formula, space group, method, first-moment Debye temperature [K]
rhombohedral cadmium chloride (CdCl2), "R-3m, #166", ML-r2SCAN+U+rVV10, 283